Values estimated by a neural network for real and hypothetical materials (not calculations).

Task: estimate the ML-r2SCAN result for the Ba-Bi compound BaBi3 (C2/m, No. 12) (at 300 K).
Answer: median phonon MFP for thermal transport 12.8 nm

Task: estimate the ML-r2SCAN result for the magnesium indium gallium telluride MgInGaTe4 (I-4, No. 82) (at 300 K).
Answer: median phonon MFP for thermal transport 68 nm

Q: What does ML-r2SCAN give for terbium oxytelluride (I4/mmm, No. 139) (at 300 K)?
A: The median phonon MFP for thermal transport is 9.5 nm.

Q: What does ML-r2SCAN give for Ba7Pd(TlO3)6 (R-3, No. 148) (at 300 K)?
A: The median phonon MFP for thermal transport is 11.3 nm.

Task: estimate the ML-r2SCAN+U result for the hafnium titanium oxide HfTi2O5 (Cmc2_1, No. 36) (at 300 K).
Answer: median phonon MFP for thermal transport 58 nm

Q: What does ML-r2SCAN+rVV10 give for In3AsP2 (Imm2, No. 44) (at 300 K)?
A: The median phonon MFP for thermal transport is 571 nm.

Task: estimate the ML-r2SCAN result for the yttrium rhodium oxide YRhO3 (R3c, No. 161) (at 300 K).
Answer: median phonon MFP for thermal transport 64 nm

Task: estimate the ML-r2SCAN result for YbBi2O4Br (P4/mmm, No. 123) (at 300 K).
Answer: median phonon MFP for thermal transport 30.0 nm

Q: What does ML-r2SCAN+rVV10 give for the rubidium bismuth lead selenide RbBi3PbSe6 (I-4m2, No. 119) (at 300 K)?
A: The median phonon MFP for thermal transport is 6.1 nm.

Task: estimate the ML-r2SCAN+U result for the rubidium sodium copper oxide Rb2NaCuO4 (P2_1/m, No. 11) (at 300 K).
Answer: median phonon MFP for thermal transport 9.9 nm

Task: estimate the ML-r2SCAN result for SrZnO2 (Pna21) (at 300 K).
Answer: median phonon MFP for thermal transport 18.7 nm

Q: What does ML-r2SCAN give for RaAl2Sb2O7 (R32, No. 155) (at 300 K)?
A: The median phonon MFP for thermal transport is 18.4 nm.

Task: estimate the ML-r2SCAN result for the zinc lutetium indium sulfide ZnLuInS4 (Imma, No. 74) (at 300 K).
Answer: median phonon MFP for thermal transport 142 nm

Q: What does ML-r2SCAN+rVV10 give for YInTe3 (R3m) (at 300 K)?
A: The median phonon MFP for thermal transport is 44 nm.

Task: estimate the ML-r2SCAN+U result for the manganese rhodium oxide MnRh2O4 (P2/m, No. 10) (at 300 K).
Answer: median phonon MFP for thermal transport 15.4 nm

Q: What does ML-r2SCAN give for Y6Mg3Se8S4 (P2, No. 3) (at 300 K)?
A: The median phonon MFP for thermal transport is 16.4 nm.